This document contains no calculations or measurements, only machine-learned estimates of what each named method would give. Some random noise has been added.

Entry for Re substituting for Mo in the first coordination shell of a single Fe atom replacing Mo in monolayer MoS2 (remark: all defects neutral): ML-HSE06 defect-defect binding energy = 1.0 eV.
ML-r2SCAN+rVV10 puts the relaxed work of separation (impurity left on the energetically preferred surface) for NiAl(110) on HfN(001) (rock salt structure) with 1.4e15 atoms/cm² of S trapped beneath the film (remark: this method has passed no lab check, and failed one on pairs that react) at 2.10 J/m2.
Q: What is the ML-HSE06 pairwise binding energy for one Ag atom in place of a host Si atom in the first coordination shell of vanadium substituting for Ge in SiGe (remark: all defects neutral)? A: 1.52 eV.
Next is one F atom in an interstitial position trapped by the Sb2V complex in germanium, where ML-HSE06 puts the incremental binding energy (separate cluster and interstitial minus the combined complex, all neutral) at 1.6 eV.
The ML-HSE06 result for the binding energy (separated minus paired, all defects neutral) of the first-neighbour pair formed by Li substituting for Ga and interstitial Nb in wurtzite GaN is 7.9 eV.
